These calculated values have been blurred a little, so none is exact.

Q: What is the approximate DFT-r2SCAN E$_{f}$^vac for the Mn–vacancy pair moving on the Ru sublattice in hcp ruthenium metal (No. 194)? A: about 2.76 eV.
Note on the Cr–vacancy pair moving on the Cu sublattice in fcc copper (No. 225): E$_{f}$^vac with approximate DFT-r2SCAN is 1.2 eV.
We report the approximate DFT-r2SCAN E$_{f}$^vac for Ni migration by the vacancy mechanism in Ta (Im-3m, bcc, on Ta's site, paired with a vacancy of Ta) as about 3.02 eV.
We report the approximate DFT-r2SCAN E$_{f}$^vac for the Re–vacancy pair moving on the Ru sublattice in hcp ruthenium metal (No. 194) as about 2.78 eV.
The approximate DFT-r2SCAN prediction for the E$_{f}$^vac of Co migration by the vacancy mechanism in Ag (Fm-3m, fcc, on Ag's site, paired with a vacancy of Ag) is about 1.2 eV.
Approximate DFT-r2SCAN predicts the E$_{f}$^vac for the Zr–vacancy pair moving on the Ru sublattice in hcp ruthenium metal (No. 194) to be 2.88 eV.
The approximate DFT-r2SCAN result for the E$_{f}$^vac of the Ru–vacancy pair moving on the Au sublattice in fcc gold (No. 225) is 0.18 eV.
Applied to W migration by the vacancy mechanism in Rh (Fm-3m, fcc, on Rh's site, paired with a vacancy of Rh), approximate DFT-r2SCAN gives the E$_{f}$^vac as about 1.65 eV.
The table lists the approximate DFT-r2SCAN E$_{f}$^vac for Ge migration by the vacancy mechanism in Mo (Im-3m, bcc, on Mo's site, paired with a vacancy of Mo) as about 3.0 eV.
The approximate DFT-r2SCAN functional places the E$_{f}$^vac for the Mn–vacancy pair moving on the Ta sublattice in bcc tantalum metal (No. 229) at about 2.6 eV.
The table lists the approximate DFT-r2SCAN E$_{f}$^vac for the Cr–vacancy pair moving on the Mo sublattice in bcc molybdenum (No. 229) as about 3.21 eV.
